Machine-learning estimates, not calculations

At the ML-predicted DFT-HSE06 level, S on P's site next to W on In's site in zinc-blende InP (space group F-43m) shows an association energy (positive means attraction) for S_P¹⁺ + W_In⁰ + e⁻ ⇌ (S_P-W_In)⁰ of 0.5 eV.
At the ML-estimated DFT-HSE06 level, the vacancy–Ga complex (V_O–Ga_O) in wurtzite ZnO (space group P63mc, hexagonal) (remark: shallow levels aren't counted) shows a transition level ε(1+/1−) measured from the VBM of 2 eV.
At the surrogate DFT-HSE06 level, the Re–N complex (Re_Hf–N_O) in monoclinic HfO2 (space group P21/c, monoclinic) shows an association energy (positive means attraction) for neutral pair from neutral constituents of 2.88 eV.
According to ML-predicted DFT-r2SCAN, Li migration by the vacancy mechanism in Nb (space group Im-3m) (bcc, on Nb's site, paired with a vacancy of Nb) has a migration barrier of 0.9 eV.